Estimated by a model fitted to DFT

W2C(010)/Ta5Si3(110) | surrogate r2SCAN+rVV10 | work of separation (WoS) 6.18 J/m^2
Fm-3m ThN(111) on Immm Nb3B4(001) | surrogate r2SCAN+rVV10 | work of separation (WoS) 3.38 J/m^2
Fd-3m YRh2(100) on R-3m CdCN2(01-12) | surrogate r2SCAN+rVV10 (remark: this method failed a lab check: work of separation) | work of separation (WoS) 1.62 J/m^2
PtGeSe(010)/PbS(110) | surrogate r2SCAN+rVV10 | work of separation (WoS) 0.5 J/m^2
Pd3Sn(100)/MgO(100) | surrogate r2SCAN+rVV10 (remark: this method failed a lab check: work of separation) | work of separation (WoS) 1.41 J/m^2
TaNi2(001)/PbTe(100) | surrogate r2SCAN+rVV10 (remark: this method failed a lab check: work of separation) | work of separation (WoS) 2.18 J/m^2
Cu2GeTe3(121)/SnO2(101) | surrogate r2SCAN+rVV10 (remark: this method failed a lab check: work of separation) | work of separation (WoS) 1.1 J/m^2
Pm-3m NbRh3(110) on R-3m AgScO2(01-12) | surrogate r2SCAN+rVV10 (remark: this method failed a lab check: work of separation) | work of separation (WoS) 2.08 J/m^2
Mo2B(101)/ScGe2(010) | surrogate r2SCAN+rVV10 | work of separation (WoS) 3.94 J/m^2
P63/mmc InSe(0001) on Fm-3m CaF2(111) | surrogate r2SCAN+rVV10 | work of separation (WoS) 0.29 J/m^2
RuAl(100)/Mo2N(001) | surrogate r2SCAN+rVV10 | work of separation (WoS) 6.04 J/m^2
P6/mmm VB2(10-11) on I4/mcm Cr5B3(112) | surrogate r2SCAN+rVV10 | work of separation (WoS) 4.65 J/m^2
CoGe(001)/hexagonal GaN(11-20) | surrogate r2SCAN+rVV10 (remark: this method failed a lab check: work of separation) | work of separation (WoS) 2.29 J/m^2
Rb2TeCl6(111)/PtS(100) | surrogate r2SCAN+rVV10 | work of separation (WoS) 0.66 J/m^2
Fm-3m Ir(110) on Fm-3m LaTe(100) | surrogate r2SCAN+rVV10 | work of separation (WoS) 2.95 J/m^2
Pmmn Cu3Sn(100) on Im-3m Li(110) | surrogate r2SCAN+rVV10 | work of separation (WoS) 1.83 J/m^2